None of the values below was calculated or measured; each is a machine-learned estimate of what the named method would yield. Some random noise has been added.

The ML-estimated r2SCAN+rVV10 value of the relaxed work of separation for an overlayer of Pt(001) on tetragonal zirconia-type ZrO2(001) with 13.9 atoms of O per square nanometre at the buried interface (remark: this method failed a lab check: a work of adhesion's change between two substrates) is about 0.4 J/m².
Turning to the interface between Al3Sc(111) and FeB-type HfSi(210) containing 4.7 B atoms per square nanometre (remark: this method has passed no lab check, and failed one on pairs that react), the ML-estimated r2SCAN+rVV10 work of separation (relaxed separated slabs minus the joined interface, per unit area, with the impurity on its preferred side) amounts to 2.5 J/m².
Q: What is the ML-estimated r2SCAN+rVV10 interfacial work of separation (both surfaces relaxed, impurity retained by the one that binds it more strongly) for C40-type TaSi2(10-11) covered first with a sheet density of 4.5e14 O atoms per cm² and then with TiN(001) (remark: this method has passed no lab check, and failed one on pairs that react)? A: 1.2 J/m2.
Method: ML-estimated r2SCAN; property: relaxed separation work (lower of the values for leaving the impurity on the film or on the substrate); structure: SnO2(110) (rutile structure) covered first with an amount of B equivalent to 0.41 ML and then with Ni(111) (remark: not checked against measurements); value: 2.6 J/m2.
Result for Al3Sc(111)/rock salt-type HfC(001) with 14.0 atoms/nm² of S between film and substrate (remark: this method has passed no lab check, and failed one on pairs that react), ML-estimated r2SCAN+rVV10 level, impurity-modified work of separation: 2.3 J/m2.
According to ML-estimated r2SCAN+rVV10, the relaxed work of adhesion for a layer of RuAl(110) on a substrate of α-MoB-type MoB(112) with Cl at 10.4 atoms per nm² sandwiched between them (remark: this method has passed no lab check, and failed one on pairs that react) equals about 0.79 J/m².
